1. Ga6PdRh3 (P63/mmc): ML-r²SCAN formation energy -0.54 eV per atom